Estimated by a model fitted to DFT

Formula & Theory & Remark & W$_{sep}$ [J m⁻²] \\
\hline
TiSe(10$\bar{1}$0) [P6$_3$/mmc]/Li$_2$Te(110) [Fm$\bar{3}$m] interface & ML-r²SCAN+rVV10 & this method failed a lab check: work of separation & 0.77 \\
Mg$_2$Ge(110) [Fm$\bar{3}$m]/As$_2$Se$_3$(010) [P2$_1$/c] interface & ML-r²SCAN+rVV10 & - & 0.79 \\
P63/mmc AlTi4N3(0001) on Pm-3n Nb3Au(110) & ML-r²SCAN+rVV10 & - & 4.47 \\
WC(11$\bar{2}$0) [P$\bar{6}$m2]/Ca$_2$SiO$_4$(010) [Pnma] interface & ML-r²SCAN+rVV10 & this method failed a lab check: work of separation & 1.7 \\
Nb$_5$Te$_4$(100) [I4/m]/NaLuS$_2$(0001) [R$\bar{3}$m] interface & ML-r²SCAN+rVV10 & this method failed a lab check: work of separation & 0.19 \\
P3121 IrGe4(10-10) on P63mc ZnS(10-10) & ML-r²SCAN+rVV10 & this method failed a lab check: work of separation & 0.92 \\
MgBr$_2$(0001) [P$\bar{3}$m1]/MgSe(100) [Fm$\bar{3}$m] interface & ML-r²SCAN+rVV10 & - & 0.19 \\
Co(0001) [P6$_3$/mmc]/CaTe(100) [Fm$\bar{3}$m] interface & ML-r²SCAN+rVV10 & this method failed a lab check: work of separation & 1.2 \\